Surrogate-model predictions

{"formula": "I4/mcm Co2B(110) on P42/mnm TaO2(110)", "xc": "ML-r²SCAN+rVV10", "interfacial work of separation [J/m2]": 2.46}
{"formula": "Pm-3n niobium-tin(100)/Pm-3m Ti3InN(100) interface", "xc": "ML-r²SCAN+rVV10", "interfacial work of separation [J/m2]": 3.42}
{"formula": "calcium(001) in contact with B-terminated scandium diboride (0001) (aluminium diboride type)", "xc": "ML-r²SCAN+rVV10", "remark": "this method has passed no lab check, and failed one on pairs that react", "interfacial work of separation [J/m2]": 3.58}
{"formula": "thallium(0001) in contact with ditantalum silicide (101) (CuAl2 type)", "xc": "ML-r²SCAN+rVV10", "remark": "this method has passed no lab check, and failed one on pairs that react", "interfacial work of separation [J/m2]": 1.68}